Surrogate-model predictions

lanthanum stannate (100) covered by HfIr$_{3}$(100) was studied in estimated r2SCAN+rVV10 (remark: this method failed a lab check: work of separation), where its ideal work of separation equals 2.33 J m⁻².
Within estimated r2SCAN+rVV10, cesium hexachloroplumbate(IV) (100) covered by cesium lead fluoride (100) is found to have an ideal work of separation of 0.28 J m⁻².